Approximate values from a learned model for real and hypothetical materials:

ML-r2SCAN run on CsBaBi [#216] finished: effective mass of holes = 2.05 m0
ML-r2SCAN run on Dy2SiPt [Fm-3m], (211) surface finished: WF = 3.18 eV